Approximate values from a learned model for known or invented materials (not calculations):

With ML-DFT (r2SCAN), we obtain for tetragonal Zr₁₆Si₁₆NiRu₃ (#123) an ε_2 at 633 nm of 20.6.
With ML-DFT (r2SCAN), we obtain for monoclinic Ca₂PtSn₂ (#12) an ε_2 at 633 nm of 14.5.
With ML-DFT (r2SCAN), we obtain for hexagonal La₂In₃CuSn₄ (#191) an ε_2 at 633 nm of 23.7.
Calculations on triclinic ordered Li₆Al₀.₅Ga₀.₅Bi (#1) with ML-DFT (r2SCAN) yield an ε_2 at 633 nm of 13.3.
Calculations on Li4Sr3Bi4 (Immm) with ML-r²SCAN+rVV10 yield an ε_2 at 633 nm of 4.1.
Calculations on tetragonal Pt₉SnGa₂ (#123) with ML-DFT (r2SCAN) yield an ε_2 at 633 nm of 42.1.
With ML-DFT (r2SCAN), we obtain for rhombohedral Zn₂Ga₄Al (#166) an ε_2 at 633 nm of 23.4.
Calculations on orthorhombic ScRuCo₄ (#65) with ML-DFT (r2SCAN) yield an ε_2 at 633 nm of 26.5.
With ML-DFT (r2SCAN), we obtain for tetragonal Tb₂TiPd₃Ga₄ (#115) an ε_2 at 633 nm of 15.6.
Calculations on cubic Hf₂Ni₂₁B₆ (#225) with ML-DFT (r2SCAN) yield an ε_2 at 633 nm of 20.4.
With ML-r²SCAN+rVV10, we obtain for rhombohedral Pt₂Te₂S (#166) an ε_2 at 633 nm of 24.0.
With ML-DFT (r2SCAN), we obtain for orthorhombic Sr₂WPdIn₄ (#38) an ε_2 at 633 nm of 17.9.